Within ML-PBEsol, the (112) surface of Mn2RhAu (space group P4/nmm) is found to have a specific surface energy of 1.85 J m⁻².

triclinic Sr7IrO4(O2)6 (space group P1) was studied in ML-r2SCAN, where its predicted VBM–CBM gap equals 0.35 eV.

Within ML-r2SCAN, rhombohedral Y16Ge2P4SeS8 (space group R-3) is found to have a plasma frequency ωp of 3.51 eV.

Within ML-r2SCAN, a single Sr ↔ Zn site swap in trigonal SrZn2As2 (space group P-3m1) (charge: 0) is found to have an energy required to interchange two atoms on nearby lattice sites of 3.51 eV.

orthorhombic lithium borohydride monoammoniate (Li(NH3)BH4) (space group Pnma) was studied in ML-r2SCAN, where its hole effective mass equals 4.4 m_e.

YIr on AlGaSb2(110) was studied in ML-r²SCAN with HSE06 band edges (remark: this method failed a lab check), where its n-type SBH equals 0.32 eV.

cubic Mg3OsO6 (space group Ia-3) was studied in ML-PBEsol with spin–orbit coupling, where its electrical resistivity at 300 K equals 119 uOhm cm.

Within ML-r²SCAN+rVV10, orthorhombic Ag5SbSe4 (space group Cmc21) is found to have a G of 11.3 GPa.